Approximate values: calculated results with some random noise added.

For β-AlIn<sub>0.25</sub>Ga<sub>0.75</sub>O<sub>3</sub>/β-(Al<sub>0.625</sub>Ga<sub>0.375</sub>)<sub>2</sub>O<sub>3</sub> on a (−201) β-Al<sub>1.25</sub>Ga<sub>0.75</sub>O<sub>3</sub> substrate, the approximate dielectric-dependent hybrid with spin–orbit coupling conduction-band offset (β-Al<sub>1.25</sub>Ga<sub>0.75</sub>O<sub>3</sub> minus β-AlIn<sub>0.25</sub>Ga<sub>0.75</sub>O<sub>3</sub>) is 0.73 eV.
If approximate r²SCAN with HSE06 band edges is used for the β-Ga<sub>2</sub>O<sub>3</sub>(-201)/WSi<sub>2</sub> interface (remark: this method failed its lab check), the resulting electron injection barrier is about -0.30 eV.
For reference, the approximate r²SCAN transition level ε(−/2−) measured from the VBM for Al on Zr's site next to Ta on Hf's site in HfZrO4 (Pc, an ordered alloy) is about 4.6 eV.
At the approximate r²SCAN with HSE06 band edges level, the electron injection barrier for the Ge(001)/TiAl interface (remark: this method failed its lab check) is 0.53 eV.
The approximate r²SCAN migration barrier in the (0 0 1) plane for Au<sub>i</sub> diffusion in bulk 2H-WS<sub>2</sub> (q = +1) (remark: r2SCAN's barrier changed by -0.10 eV from the smaller supercell to the larger, so it may not be converged in the cell's size) is about 0.16 eV.
With approximate HSE, the binding energy of the complex (energy released on pairing) for E<sub>F</sub> at the CBM for the silicon-aluminum pair (Si<sub>La</sub>–Al<sub>La</sub>) in hexagonal La<sub>2</sub>O<sub>3</sub> is -0.33 eV.
We report the approximate r²SCAN three-dimensional diffusion barrier (upper limit) for B migration by the interstitial mechanism in La2O3 (P-3m1, hexagonal, charge +3) (remark: The lowest form's or the saddle's largest moves, in the smaller cell and then in HSE06, add up to over 0.8 Å, so HSE06's value is less sure) as about 2.95 eV.
Evaluating the substitutional impurity energy on the silicon site in the second atomic plane of Si<sub>0.5</sub>Ge<sub>0.5</sub>, referenced to the principal interface site for In in place of Ge or Si at the interface of Si0.5Ge0.5 on Si(001) (1.69×10¹⁴ per cm²) (remark: the alloy is an ordered stand-in) with approximate r²SCAN gives 0.06 eV.
For the lowest energy found relative to the nearest-neighbour configuration for defects 4.77 Å apart in charge state -1 of the selenium-nitrogen pair (Se<sub>S</sub>–N<sub>S</sub>) in molybdenite (MoS<sub>2</sub>) (P6<sub>3</sub>/mmc, #194) (remark: N_S–Se_S(-1) has its parts in two layers), approximate r²SCAN yields about 0.0 eV.
The value we adopt for the approximate r²SCAN metastable transition level ε(0/−) measured from the VBM of the boron-aluminum pair (B<sub>Mg</sub>–Al<sub>Mg</sub>) in periclase (MgO) (remark: Al_Mg–B_Mg(-1) has rearranged away from the named sites; Al_Mg–B_Mg can rearrange into a lower defect) is about 4.67 eV.
We consider Sn on In's site next to interstitial H in zinc-blende InP (F-43m), for which the approximate HSE binding energy of the complex (energy released on pairing) for E<sub>F</sub> at midgap is about -0.1 eV.
Note that the approximate r²SCAN E<sub>rel</sub> (Ge site, Si<sub>0.5</sub>Ge<sub>0.5</sub> interior, main interface site = 0) for the Si<sub>0.5</sub>Ge<sub>0.5</sub>/Si(001) heterojunction with Be on an interfacial Ge or Si site (1.69·10¹⁴ at./cm²) (remark: the alloy is an ordered stand-in) is about -0.03 eV.
Next is the sulfur-phosphorus pair (S<sub>Si</sub>–P<sub>Si</sub>) in diamond cubic Si, where approximate HSE puts the binding energy of the complex (energy released on pairing) for neutral pair from neutral constituents at about 1.1 eV.
Property: conduction-band offset (GaS minus ZrNBr); system: a GaS/ZrNBr van der Waals heterostructure; approximate r²SCAN+rVV10 with HSE06 band edges value: 0.4 eV.
